The following values are all machine-learning estimates of the named functional's results, rather than calculations or measurements. Some random noise has been added.

ML-estimated r2SCAN+rVV10 predicts the work of separation (relaxed, with the impurity staying on whichever surface gives the lower energy) for Ta(110) on MgO(110) (rock salt structure) with 6.9 atoms of O per square nanometre trapped beneath the film (remark: this method failed a lab check: a work of adhesion's change between two substrates) to be 2.0 J/m2.
We consider substitutional Se at the interface that Ge(001) forms with TaC (remark: an idealized interface), for which the ML-estimated r2SCAN segregation energy (best interface site versus semiconductor bulk, negative values favour pile-up) is -1.98 eV.
Density functional theory with ML-estimated HSE06 puts the interstitial detachment energy (cost of moving the added interstitial far from the cluster, all species neutral) for the defect in germanium made by adding Nb at an interstitial site to a cluster of four In substituted next to a vacancy at 1.60 eV.
At the ML-estimated r2SCAN+rVV10 level, the relaxed separation energy per unit area for aluminium diboride-type ScB2(10-11) covered first with an amount of Cl equivalent to 0.75 ML and then with Mo(110) (remark: this method has passed no lab check, and failed one on pairs that react) is 1.11 J/m2.
We consider the Be(0001)/Nb-ended NbB2(0001) (aluminium diboride structure) stack with 10.3 atoms of B per square nanometre between the layers (remark: this method has passed no lab check, and failed one on pairs that react), for which the ML-estimated r2SCAN+rVV10 work of separation is about 4.9 J/m2.
Method: ML-estimated HSE06; property: stepwise interstitial binding energy; structure: the H_i defect added to a cluster of two B substituted next to a vacancy in Ge (Fd-3m) (remark: all defects neutral); value: 3.1 eV.
The ML-estimated HSE06 value of the total association energy (energy released when the vacancy and all dopants come together, all species neutral) for a vacant site bordered by one Ga and two As in substitutional positions in germanium is 3.73 eV.
Checked the ML-estimated r2SCAN best-site segregation energy (interface minus semiconductor interior) for one C atom in an interstitial position at the interface that Si(111) forms with Sr (remark: an idealized interface) and got -1.69 eV.
Going by ML-estimated r2SCAN, the bulk-to-interface segregation energy for C occupying one Si site at the interface of Nb3Ge (A15) on Si(111) (remark: an idealized interface) should be -0.41 eV.
[ML-estimated r2SCAN] The interfacial segregation energy for a single Nb interstitial at the plane of contact between amorphous Hf0.7Ga0.3O1.85 and SiGe3(001) (remark: an idealized interface; a learned potential made the glass) is -1.66 eV.
